Estimates for ideal, clean interfaces

We ran ML-r2SCAN+rVV10 on ThCu2P2 (0001) on Cs2S3 (110) and found that its work of separation (WoS) is 0.5 J/m².

We ran ML-r2SCAN+rVV10 on I41/amd YSi2(103) on Fm-3m ScAs(100) and found that its work of separation (WoS) is 0.9 J/m².